SrBa2TeO6 (R-3, no. 148), Li-for-Sr substitution (Li_Sr) by ML-HSE06 (remark: further charges may be stable) → transition level above valence band (0/-1) 0.67 eV
BaSc2Si3O10 (P21/m), Gd on Ba's site by ML-HSE06 (remark: further charges may be stable; 4f levels left out) → transition level above valence band (0/-1) 6.22 eV
PtGeO4 (C2/m), Ga on Ge's site by ML-HSE06 (remark: further charges may be stable) → transition level above valence band (0/-1) 0.78 eV
Zn14In4Sb3AuS25 (R3m, no. 160), Mg-for-In substitution (Mg_In) by ML-DD-RSH-CAM (remark: further charges may be stable) → transition level above valence band (0/-1) 0.39 eV
ordered Hf0.25Zr0.75O2 (I-42m, no. 121), Nb-for-Hf substitution (Nb_Hf) by ML-HSE06 (remark: further charges may be stable) → transition level above valence band (0/-1) 4.43 eV
ordered Cs2Ga0.5Al0.5Bi2 (P21/m, no. 11), Mg-for-Ga substitution (Mg_Ga) by ML-HSE06 (remark: further charges may be stable) → transition level above valence band (0/-1) 0.41 eV
HfBaF6 (Cmme, no. 67), Al-for-Hf substitution (Al_Hf) by ML-r2SCAN with HSE06 band edges (remark: further charges may be stable) → transition level above valence band (0/-1) 3.15 eV
ScLaS3 (Pnma, no. 62), Zr-for-La substitution (Zr_La) by ML-DD-RSH-CAM (remark: further charges may be stable) → transition level above valence band (0/-1) 2.71 eV
ordered BeGe0.5Si0.5As2 (I-4, no. 82), Al-for-Ge substitution (Al_Ge) by ML-HSE06 (remark: further charges may be stable) → transition level above valence band (0/-1) 0.04 eV
VMgCuO4 (Cmcm, no. 63), Si-for-vanadium substitution (Si_V) by ML-r2SCAN with HSE06 band edges (remark: further charges may be stable) → transition level above valence band (0/-1) 0.93 eV
Ba2ScInSe5 (Cmc21), In vacancy by ML-HSE06 (remark: further charges may be stable) → transition level above valence band (0/-1) 0.74 eV
SnHfO4 (I41md, no. 109), Ga-for-Sn substitution (Ga_Sn) by ML-HSE06 (remark: further charges may be stable) → transition level above valence band (0/-1) 0.56 eV
Li5In5Ge3Pd2O20 (Pnma, no. 62), native In interstitial (In_i) by ML-HSE06 (remark: further charges may be stable) → transition level above valence band (0/-1) 3.01 eV
CuAlCl4 (P-42c), interstitial H by ML-HSE06 (remark: further charges may be stable) → transition level above valence band (0/-1) 2.10 eV
Cd14Ho7CaNa7P4O39 (P-1, no. 2), Na vacancy defect (Vac_Na) by ML-r2SCAN with HSE06 band edges (remark: further charges may be stable; 4f levels left out) → transition level above valence band (0/-1) 1.08 eV
W2Ag3Na3O6F6 (R-3, no. 148), Nb-for-W substitution (Nb_W) by ML-DD-RSH-CAM (remark: further charges may be stable) → transition level above valence band (0/-1) 2.16 eV
BaCo2P4O14 (P-1, no. 2), I-for-O substitution (I_O) by ML-HSE06 (remark: further charges may be stable) → transition level above valence band (0/-1) 2.83 eV
AlHg2CuSe4 (I-4, no. 82), Mg-for-Hg substitution (Mg_Hg) by ML-HSE06 (remark: further charges may be stable) → transition level above valence band (0/-1) 1.37 eV
SrB2C2 (I4/mcm, no. 140), Sr vacancy defect (Vac_Sr) by ML-r2SCAN with HSE06 band edges (remark: further charges may be stable) → transition level above valence band (0/-1) 0.00 eV
Na6NBr3 (Ibca), Br vacancy by ML-DD-RSH-CAM (remark: further charges may be stable) → transition level above valence band (0/-1) 3.31 eV
Tl2SiS3 (P-1, no. 2), Pb-for-Tl substitution (Pb_Tl) by ML-HSE06 (remark: further charges may be stable) → transition level above valence band (0/-1) 2.37 eV
Os2Mg4ZnH13 (P-1, no. 2), H vacancy defect (Vac_H) by ML-DD-RSH-CAM (remark: further charges may be stable) → transition level above valence band (0/-1) 3.22 eV
TiHgCu2Se4 (I-42m, no. 121), Se vacancy defect (Vac_Se) by ML-HSE06 (remark: further charges may be stable) → transition level above valence band (0/-1) 1.09 eV
GaN (P63mc, no. 186), Ca-for-Ga substitution (Ca_Ga) by ML-r2SCAN (remark: further charges may be stable) → transition level above valence band (0/-1) 0.52 eV